{"formula": "non-crystalline La₂O₃-Ta₂O₅-PbO (molar ratio 46.9:30.1:23)", "xc": "ML-r2SCAN+rVV10", "remark": "a learned potential made the glass", "formation energy [eV per atom]": -3.33}
{"formula": "monolayer MoSe₂ supported on Hf (0001)", "xc": "ML-r2SCAN+rVV10 with HSE06 band edges", "remark": "this method failed a lab check", "Ec − EF at the interface [eV]": 0.76}
{"formula": "Ni2Ge", "sg": "Pnma", "case": "(111) surface", "xc": "ML-r²SCAN", "vacuum work function [eV]": 4.81}
{"formula": "P6/mmm SrPd5(10-10) on R-3m SrCN2(11-20)", "xc": "ML-r2SCAN+rVV10", "remark": "this method failed a lab check", "W_sep [J/m^2]": 1.26}
{"formula": "MgBe₃Te₄ (3 0 4̄) surface", "sg": "P2₁", "xc": "ML-r2SCAN+rVV10", "IP [eV]": 5.74}
{"formula": "monolayer SnS supported on Pb (111)", "xc": "ML-r2SCAN+rVV10", "energy per unit area to separate the interface into unrelaxed slabs [J/m^2]": 0.47}
{"formula": "La₂HfN₃", "sg": "C2/m", "xc": "ML-r²SCAN", "rigidity modulus [GPa]": 98}
{"formula": "rhombohedral Pt₃Te₄ (0001)/hexagonal ZnO (112̄0) interface", "xc": "ML-r2SCAN+rVV10 with HSE06 band edges", "remark": "this method failed a lab check", "Ec − EF at the interface [eV]": 0.81}
{"formula": "Zr", "sg": "P6₃/mmc", "case": "dilute limit of Ni doping", "xc": "ML-r²SCAN", "solution energy relative to the elemental solute [eV]": 0.60}
{"formula": "Al₂MoO₆", "sg": "P4/mmm", "xc": "ML-r²SCAN", "mh [mₑ]": 1.48}
{"formula": "Ba₂Ca(BO₃)₂", "sg": "C2/m", "case": "substitutional Be on the B site (Be_{B})", "xc": "ML-HSE06", "remark": "further charges may be stable", "(+1/0) thermodynamic transition level above the valence band edge [eV]": 0.55}
{"formula": "KBaCeTaO₆ (1 1 1) surface", "sg": "F4̄3m", "xc": "ML-r²SCAN", "IP [eV]": 4.48}